At the ML-r2SCAN+rVV10 level, the (11-23) surface of AgHg2AlTe4 [P63/mmc] shows a VBM depth below vacuum of 5.2 eV. According to ML-r2SCAN+U+rVV10, the HfTi$_{4}$V$_{6}$O$_{16}$ (10-17) surface [#166] has a VBM depth below vacuum of 3.9 eV. At the ML-r2SCAN+rVV10 level, the Rb$_{2}$CdGeTe$_{4}$ (001) surface [#15] shows a VBM depth below vacuum of 4.5 eV. At the ML-r²SCAN level, the Li$_{4}$(OH)$_{3}$Cl (001) surface [#11] shows a VBM depth below vacuum of 6.5 eV.